Task: estimate the ML-HSE06 with spin–orbit coupling result for a HgₓMg₁₋ₓS (x = 0.3125)/ZnS₁₋ₓTeₓ (x = 0.4375) heterostructure, (110) orientation, at the in-plane lattice constant of ZnSe.
Answer: predicted energy gap of ZnS₀.₅₆₂₅Te₀.₄₃₇₅ 2.2 eV

Task: estimate the ML-r2SCAN result for tetragonal Tl₄Ca₃F₁₀ (I4/mmm).
Answer: conduction-band density-of-states effective mass 1.6 m₀